amorphous In-Sn-Ga-O (cation ratio In:Sn:Ga = 43:31:26) by ML-r²SCAN+rVV10 (remark: a learned potential made the glass) -> Young's modulus 117 GPa
amorphous TaBiTeOx (Ta:Bi:Te = 47:29:24) by ML-r²SCAN+rVV10 (remark: a learned potential made the glass) -> Young's modulus 63 GPa